Estimates for ideal, clean interfaces

the ZnTe(110) [F-43m]/KPrS2(10-14) [R-3m] interface was studied in ML-predicted r2SCAN+rVV10, where its work of separation equals 0.4 J/m².

the Cu(100) [Fm-3m]/InSb(110) [F-43m] interface was studied in ML-predicted r2SCAN+rVV10 (remark: this method failed a lab check: work of separation), where its work of separation equals 1.54 J/m².

Within ML-predicted r2SCAN+rVV10, the Ni2In3(01-11) [P-3m1]/BaNiF6(11-20) [R-3m] interface (remark: this method failed a lab check: work of separation) is found to have a work of separation of 1.86 J/m².

Within ML-predicted r2SCAN+rVV10, Cmcm ZrSi2(001) on P4/mmm CoPt(100) is found to have a work of separation of 4.04 J/m².

the Pt5Se4(001) [P21/c]/AlInP2(112) [P-4m2] [zincblende (110)] interface was studied in ML-predicted r2SCAN+rVV10 (remark: this method failed a lab check: work of separation), where its work of separation equals 0.86 J/m².

the Ti3AlC(111) [Pm-3m]/Hf3Al3C5(0001) [P63/mmc] interface was studied in ML-predicted r2SCAN+rVV10, where its work of separation equals 3.32 J/m².

Within ML-predicted r2SCAN+rVV10, the AgAlS2(103) [I-42d]/CuCrO2(11-20) [R-3m] interface is found to have a work of separation of 1.8 J/m².

the Ti5Si3(10-10) [P63/mcm]/Nd2O2Se(0001) [P-3m1] interface was studied in ML-predicted r2SCAN+rVV10 (remark: this method failed a lab check: work of separation), where its work of separation equals 2.08 J/m².